# Estimates from a network trained on simulations (not simulated directly)

zinc indium aluminum sulfide (ZnInAlS4) (space group I-4) / ML-r²SCAN and r²SCAN+rVV10 / electronic contribution to the dielectric constant: 5.1
Mg4InGaS7 (space group P63/mmc) / ML-r²SCAN / electronic contribution to the dielectric constant: 5.1
Be7SiN6 (space group P-4m2) / ML-r²SCAN / r2SCAN-calculated ε_inf: 4.4
Ca3Rh2O6 (space group C2/c) / ML-HSE / electronic contribution to the dielectric constant: 4.9
Cs5Sr2Tl3C5O15 (space group P-42m) / ML-HSE / electronic contribution to the dielectric constant: 2.9
ordered Mg4.375Zn0.625S4O (space group I41/amd) / ML-r²SCAN / electronic contribution to the dielectric constant: 4.5
zinc nickel tin oxide (ZnNiSnO4) (space group Imma) / ML-r²SCAN+U and HSE06 / electronic contribution to the dielectric constant: 3.9
chromium vanadium oxide (Cr3V5O12) (space group I213) / ML-r²SCAN+U and HSE06 / electronic contribution to the dielectric constant: 6.1
rubidium chromium sulfide (RbCrS2) (space group R-3m) / ML-r²SCAN and HSE06 / electronic contribution to the dielectric constant: 5.8
HfInBS6 (space group P1) / ML-HSE / electronic contribution to the dielectric constant: 5.8
Cu2SiTi2O8 (space group C2) / ML-HSE06, on the structure from r²SCAN+U / electronic contribution to the dielectric constant: 4.3
KNa2BO3 (space group Pmmn) / ML-r²SCAN / electronic contribution to the dielectric constant: 2.4
Ca2FeAsO6 (space group P4mm) / ML-r²SCAN and HSE06 / electronic contribution to the dielectric constant: 4.0
Nb4V4S5O15 (space group P4/n) / ML-r²SCAN / electronic contribution to the dielectric constant: 7.4
Na6O(AsO4)I (space group F-43m) / ML-r²SCAN / electronic contribution to the dielectric constant: 2.7
GdTaO4 (space group C2/c) / ML-HSE06, on the structure from r²SCAN / electronic contribution to the dielectric constant: 4.2
lanthanum magnesium phosphide (LaMgP2) (space group P21/c) / ML-r²SCAN / electronic contribution to the dielectric constant: 11
rubidium tantalum nitride (RbTa4N7) (space group Pnma) / ML-HSE / electronic contribution to the dielectric constant: 6.4
calcium strontium zirconium oxide (Ca2SrZr2O7) (space group I4/mmm) / ML-HSE / electronic contribution to the dielectric constant: 3.8
Ba3Te14O33 (space group Fm-3m) / ML-HSE / electronic contribution to the dielectric constant: 4.3
NaAsUO6 (space group P3112) / ML-r²SCAN / r2SCAN-calculated ε_inf: 3.8
RbAgHfSeS2 (space group P2/m) / ML-r²SCAN and r²SCAN+rVV10 / electronic contribution to the dielectric constant: 6.3
Ge32Te8S21O3 (space group Cmmm) / ML-r²SCAN and r²SCAN+rVV10 / electronic contribution to the dielectric constant: 16
ordered Mg0.6Hg0.4Te (space group I-4m2) / ML-HSE / electronic contribution to the dielectric constant: 7.0